| Compound | Symmetry | Case | Functional | Remark | Result |
|---|---|---|---|---|---|
| amorphous Zr88Ba12 oxide | - | - | ML-r2SCAN+rVV10 | a learned potential made the glass | modulus of elasticity 118 GPa |
| orthorhombic GeSe(001) on hexagonal MoS2(0001) | - | - | ML-r2SCAN+rVV10 with HSE06 band edges | - | valence band lineup (GeSe measured from MoS2) 0.64 eV |
| Hf2SiN | P6_3/mmc | - | ML-r2SCAN, quasi-harmonic to first order | - | mean linear thermal expansion coefficient at 300 K from r2SCAN 7.6 ppm/°C |
| calcium gallium tin hydride (CaGaSnH) | P3m1 | (11-20) face | ML-r2SCAN+rVV10 | - | E_vac − E_VBM 4.25 eV |
| a-SiO2/crystalline YZrN2 interface | - | - | ML-DFT (r2SCAN) | a learned potential made the glass | work of separation W_sep without relaxation 1.64 J/m^2 |
| Au(111)/BaWO4(001) | - | - | ML-r2SCAN+rVV10 with HSE06 band edges | - | barrier height ΦBn 2.97 eV |
| Tl(0001)/YB2(10−11) | - | - | ML-r2SCAN+rVV10 | this method failed a lab check | work of separation (WoS) 1.39 J/m^2 |
| intermetallic BaPd3Bi | Imma | - | ML-hybrid DFT (HSE06) | - | estimated energy gap 0.00 eV |
| intermetallic SrAl10Pd10 | I422 | - | ML-DFT (r2SCAN) | - | G-modulus 54 GPa |
| nickel cobalt aluminum oxide (NiCo2AlO4) | P2_1/c | at a temperature of 300 K | ML-r2SCAN+U | - | monoisotopic lattice thermal conductivity 21.3 W/m-K |
| Na2Ag2SnGeTe6 | Imm2 | - | ML-r2SCAN+rVV10 | - | plasma frequency 0.79 eV |
| intermetallic La4WIn | F-43m | - | ML-DFT (r2SCAN) | - | plasma frequency 1.71 eV |
| TaO(PO4) | P4/n | - | ML-DFT (r2SCAN) | - | electronic dielectric constant 3.68 |
| ZrZn on top of Cd2SeTe(110) | - | - | ML-r2SCAN with HSE06 band edges | this method failed a lab check | barrier height ΦBn -0.28 eV |
| gadolinium barium oxide (GdBaO3) | R3 | - | ML-r2SCAN, quasi-harmonic to first order | - | mean linear thermal expansion coefficient at 300 K from r2SCAN 8.8 ppm/°C |
| BaSrGa7Cu7O24 | Im-3 | - | ML-DFT (r2SCAN) | - | formation enthalpy -1.48 eV per atom |
| Ru (ruthenium) | P6_3/mmc | dilute Mn solute | ML-DFT (r2SCAN) | - | heat of solution with respect to the pure elemental solute 0.14 eV |
| intermetallic V3WMo4 | P4/mmm | W and V on each other's sites, charge: 0 | ML-DFT (r2SCAN) | - | formation energy of a close antisite pair -0.02 eV |
| ordered Hg0.5Zn0.5S | Cm | antisite zinc on the sulfur sublattice | ML-r2SCAN+rVV10 with HSE06 band edges | further charges may be stable | (1−/0) defect level above the top of the valence band 1.60 eV |
| PdSiS3 | Cmmm | - | ML-DFT (r2SCAN) | - | hole effective mass 1.47 mₑ |
| β-Al1.25In0.5Ga0.25O3/β-Al1.5In0.25Ga0.25O3, pseudomorphic on β-Lu2O3(010) | - | - | an ML model of a dielectric-dependent hybrid + SOC | this method failed a lab check | conduction band lineup (β-Al1.5In0.25Ga0.25O3 measured from β-Al1.25In0.5Ga0.25O3) 0.53 eV |
| LaNbO4 (lanthanum niobate) | I4_1/a | lanthanum-site zirconium, in the growth regime where the defect forms most readily | ML-r2SCAN with HSE06 band edges | further charges may be stable | formation energy (EF = Eg/2) -0.23 eV |
| mercury zinc magnesium telluride (HgZn6MgTe8) | P-42m | (0 0 1) face | ML-r2SCAN+rVV10 | - | surface energy 0.43 J/m^2 |
| thallium niobium oxide (Tl3NbO4) | P6_3 | thallium vacancy (v_Tl) diffusion, ion charge: 1, path: the easiest | ML-r2SCAN on a learned potential's paths | - | Em 0.32 eV |
| CaCuSbOSe2 | P2_1/m | oxygen-site chlorine | ML-hybrid DFT (HSE06) | further charges may be stable | (0/1+) defect level above the top of the valence band 1.26 eV |
| Ti3Pt | P4/mmm | (102) surface | ML-DFT (r2SCAN) | - | vacuum work function 3.98 eV |
| Sb(0001)/BaSO4(001) | - | - | ML-r2SCAN+rVV10 with HSE06 band edges | - | barrier height ΦBn 4.58 eV |
| Al0.375Ga0.625As0.6875P0.3125/InP, pseudomorphic on GaAs0.1875Sb0.8125(001) | - | - | ML-HSE06 + SOC | this method failed a lab check | conduction band lineup (InP measured from Al0.375Ga0.625As0.6875P0.3125) -0.22 eV |
| barium cobalt scandium oxide (Ba3CoScO6) | R-3c | - | ML-r2SCAN+U | - | electron effective mass 7.2 mₑ |
| a-Al2O3/crystalline TiZrN2 interface | - | - | ML-DFT (r2SCAN) | a learned potential made the glass | work of separation W_sep without relaxation 1.57 J/m^2 |
| intermetallic VNiBi2Pd4 (10-13) | P3m1 | - | ML-DFT-PBEsol | - | surface energy 1.10 J/m^2 |
| anti-Ruddlesden-Popper Ca4P2O(101)/hexagonal Ta2AlC(0001) | - | - | ML-r2SCAN+rVV10 | this method failed a lab check | work of interfacial separation 2.14 J/m^2 |